Surrogate-model predictions

Q: What does ML-estimated r²SCAN+rVV10 give for BeO(11-20) [P63mc] with a TiSb2(110) [I4/mcm] overlayer (remark: this method failed a lab check: work of separation)?
A: The work of separation is 0.31 J/m².

Task: estimate the ML-estimated r²SCAN+rVV10 result for R3c BiFeO3(11-20) on Fm-3m PbSe(110).
Answer: work of separation 1.03 J/m²

Q: What does ML-estimated r²SCAN+rVV10 give for CuPN2(110) [I-42d] with an InVO4(001) [Cmcm] overlayer?
A: The work of separation is 2.19 J/m².

Task: estimate the ML-estimated r²SCAN+rVV10 result for PdAs2(110) [Pa-3] with an YSe(100) [Fm-3m] overlayer.
Answer: work of separation 1.68 J/m²